Neural-network predictions for possibly hypothetical materials (not calculations).

intermetallic Sc4AgMg3 (P4/mmm, No. 123), neutral scandium vacancy, under scandium-rich conditions / ML-DFT-r2SCAN / formation enthalpy: 1.6 eV